A fitted model's guesses.

ML-r²SCAN + SOC run on F6SrTe in C2/m finished: conduction-band spin-splitting constant α = 0.0000 eV Å
ML-r²SCAN + SOC run on PRbS4Sr in P2_1/m finished: conduction-band spin-splitting constant α = 0.0000 eV Å